Calculated results with some random noise added

{"compound": "α-Al2O3", "system": "Ga_Al substitutional defect adjacent to the H_i defect", "method": "approximate HSE06", "remark": "some electrons of Ga_Al–H_i(-2) may be the host's own", "binding energy for Ga_Al(-1) + H_i(-1) → Ga_Al–H_i(-2) [eV]": 0.58}